Approximate values: calculated results with some random noise added.

Method: approximate r2SCAN+rVV10; property: ideal work of separation; structure: RuB2(100) grown on KErS2(0001) (remark: this method failed a lab check: work of separation); value: 0.2 J/m2.
For a system consisting of Mn migration by the vacancy mechanism in Ru (P63/mmc, hcp, on Ru's site, paired with a vacancy of Ru), the approximate r²SCAN diffusion activation energy is about 4.79 eV.
Note on crystalline Hf on amorphous HfSiO4 with 2 O/nm² between them (remark: a learned potential made the glass; doubtful): barrier height ΦBp with approximate r2SCAN with HSE06 band edges is 4.8 eV.
What does approximate PBE0 give for the E(+2/0) - E_VBM of the F–P complex (F_O–P_Si) in hafnium orthosilicate (I41/amd)? about 4.4 eV.
The approximate HSE06 number for the E(+1/0) - E_VBM of the Al–S complex (Al_Si–S_O) in α-quartz silicon dioxide (P3221) is 2.11 eV.
At the approximate r2SCAN (VASP, relaxed, k points: 4) level, the segregation energy E_seg from the bulk for B for Si in plane 3 (site 1, with 4 Si as neighbours) at a contact of amorphous Zr0.50Si0.50 on Si, sample 3 is -0.64 eV.
The predicted maximum E_saddle among steps that move the dopant for F migration by the vacancy mechanism in Ga2O3 (C2/m, β-phase, on O's site, paired with a vacancy of O, charge +3) (remark: The guest and the vacancy have formal charges of one sign, so they may repel, and be kept together only by the definition), using approximate HSE06, is 1.65 eV.
Q: What is the approximate r2SCAN+rVV10 with HSE06 band edges electron barrier from SrAl4O7 into CaGeN2 for the CaGeN2(101)/SrAl4O7(100) interface? A: 0.3 eV.
The upper-bound estimate of the three-dimensional migration energy barrier that approximate r²SCAN assigns to V_Al-mediated Sn_Al diffusion in wurtzite aluminum nitride (doubly negative) is about 2.77 eV.
For the migration energy along [0 0 1] of Br migration by the interstitial mechanism in ZrSiO4 (I41/amd, zircon-type, charge -1) (remark: In r2SCAN a form with the displaced host atom further from the guest, or the host further rearranged, lies up to 1.1 eV below the lowest compact form), approximate r²SCAN yields about 0.01 eV.
In this work, the dopant segregation energy (interface minus Si bulk) for Cu_i at the Si0.75Ge0.25/Si(001) heterointerface (1.69×10¹⁴ per cm²) (remark: the alloy is an ordered stand-in) at the approximate HSE06 level is about -0.02 eV.
Modelling Hg0.25Cd0.75S/Zn0.0625Mg0.9375Se on InP(001) with approximate HSE06+SOC, one finds that the hole barrier from Hg0.25Cd0.75S into Zn0.0625Mg0.9375Se is 0.79 eV.
The approximate r²SCAN prediction for the diffusion activation energy of Sn migration by the vacancy mechanism in Au (Fm-3m, fcc, on Au's site, paired with a vacancy of Au) is 0.69 eV.
Approximate r2SCAN+rVV10 with HSE06 band edges predicts the electron barrier from MgF2 into ZnTe for the ZnTe(110)/MgF2(110) interface to be about -1.37 eV.
Within the approximate HSE06 approximation, the relative energy of the interface interstitial (main interface site as zero) for the In0.5Al0.5As/In0.5Ga0.5As(001) heterojunction with an interfacial H interstitial (1.44×10¹⁴ per cm²) takes the value about 0.0 eV.
For the metastable E_CBM - E(−2/−3) for the F–O complex (F_O–O_i) in ferroelectric orthorhombic hafnium dioxide (remark: the host may rearrange around F_O–O_i(-3)), the approximate HSE06 value is about 1.03 eV.
